Learned estimates of DFT results for possibly hypothetical materials (not first-principles results).

We ran ML-DFT (r2SCAN) on a V_Se⁰ center in Cd₂B₂Se₅ (P1̄) (Se-rich) and found that its formation energy is 2.2 eV.

When a V_Se⁰ center in Lu₄SSiTe₂Se (P4/nmm) (Se-rich) is calculated with ML-r2SCAN+rVV10, the formation energy is 4.8 eV.

We ran ML-DFT (r2SCAN) on a neutral Ni vacancy in Ni4CuZn3 (P4/mmm) (Ni-rich) and found that its formation energy is 0.9 eV.

We ran ML-DFT (r2SCAN) on a neutral Sc vacancy in Sc2Ge2Te7 (P41212) (Sc-rich) and found that its formation energy is 5.1 eV.

When a V_Si⁰ center in WSi₂N₄ (R3m) (Si-rich) is calculated with ML-DFT (r2SCAN), the formation energy is 5.9 eV.

When a V_Mg⁰ center in Hg₃MgS₄ (P4̄3m) (Mg-rich) is calculated with ML-r2SCAN+rVV10, the formation energy is 5.1 eV.

When a V_Y⁰ center in Y₂TiO₇C (P1̄) (Y-rich) is calculated with ML-DFT (r2SCAN), the formation energy is 14.4 eV.

When a V_Sb⁰ center in Al₂Sr₄Sb₂Se₃ (P2₁) (Sb-rich) is calculated with ML-r2SCAN+rVV10, the formation energy is 3.0 eV.

When a V_Ge⁰ center in BeGe₂P₂ (P4̄) (Ge-rich) is calculated with ML-r2SCAN+rVV10, the formation energy is 2.3 eV.

We ran ML-DFT (r2SCAN) on a neutral Mg vacancy in Mg4RuGa3 (Imm2) (Mg-rich) and found that its formation energy is 0.8 eV.

When a V_O⁰ center in Nb₃Ta₃Sr₂O₈ (P6̄2m) (O-rich) is calculated with ML-DFT (r2SCAN), the formation energy is 5.7 eV.

We ran ML-DFT (r2SCAN) on a V_O⁰ center in InGdSeO₆ (P3̄1c) (O-rich) and found that its formation energy is 2.6 eV.

When a V_Ge⁰ center in BeCu₂GeSe₄ (I4̄2m) (Ge-rich) is calculated with ML-DFT (r2SCAN), the formation energy is 2.2 eV.

When a V_In⁰ center in In₂MnPd₆ (P6̄2m) (In-rich) is calculated with ML-DFT (r2SCAN), the formation energy is 2.7 eV.

We ran ML-DFT (r2SCAN) on a V_N⁰ center in FeZnBa₂LiN₃ (Cc) (N-rich) and found that its formation energy is 1.9 eV.

We ran ML-DFT (r2SCAN) on a V_Ni⁰ center in Sn₁₂Ni₄La (Im3̄) (Ni-rich) and found that its formation energy is 1.2 eV.

We ran ML-DFT (r2SCAN) on a V_S⁰ center in Sc₄SnN₂S (P6̄m2) (S-rich) and found that its formation energy is 4.3 eV.

When a V_Zn⁰ center in InZnMgLiO₄ (I4̄m2) (Zn-rich) is calculated with ML-DFT (r2SCAN), the formation energy is 6.4 eV.

We ran ML-r2SCAN+rVV10 on a V_S⁰ center in Ge₈Se₇S (P1̄) (S-rich) and found that its formation energy is 2.6 eV.

When a V_La⁰ center in Co₃LaB₂ (P6/mmm) (La-rich) is calculated with ML-DFT (r2SCAN), the formation energy is 2.1 eV.

We ran ML-DFT (r2SCAN) on a Vac_O⁰ center in V₃BiO₉ (P2₁/m) (O-rich) and found that its formation energy is 2.9 eV.

When a Vac_Sc⁰ center in V₄Nb₄ScBa (R3̄) (Sc-rich) is calculated with ML-DFT (r2SCAN), the formation energy is 2.4 eV.

We ran ML-r2SCAN+rVV10 on a V_Sb⁰ center in Al₄InSb₅ (R3m) (Sb-rich) and found that its formation energy is 2.8 eV.

We ran ML-DFT (r2SCAN) on a V_Ga⁰ center in AlGa₃Au₄Sr₂ (P4̄m2) (Ga-rich) and found that its formation energy is 1.1 eV.

When a V_Ti⁰ center in Al₇Ti (Fm3̄m) (Ti-rich) is calculated with ML-DFT (r2SCAN), the formation energy is 1.4 eV.

When a neutral In vacancy in Sr5In2P6 (P1) (In-rich) is calculated with ML-DFT (r2SCAN), the formation energy is 2.6 eV.

When a V_N⁰ center in TiZn₅N₄ (Pnnm) (N-rich) is calculated with ML-DFT (r2SCAN), the formation energy is 1.5 eV.

We ran ML-r2SCAN+U on a V_Ni⁰ center in inverse spinel nickel ferrite (P4₁22) (Ni-rich) and found that its formation energy is 4.4 eV.

When a V_Zr⁰ center in AgZr₃ (Pm3̄n) (Zr-rich) is calculated with ML-DFT (r2SCAN), the formation energy is 2.4 eV.

We ran ML-DFT (r2SCAN) on a V_Au⁰ center in Au₂ScKSb₂ (P3̄m1) (Au-rich) and found that its formation energy is 0.7 eV.

We ran ML-DFT (r2SCAN) on a V_Na⁰ center in Na₆PS₅I (Cc) (Na-rich) and found that its formation energy is 3.2 eV.

When a V_O⁰ center in RhO₂ (rhodium dioxide) (Pnma) (O-rich) is calculated with ML-DFT (r2SCAN), the formation energy is 2.3 eV.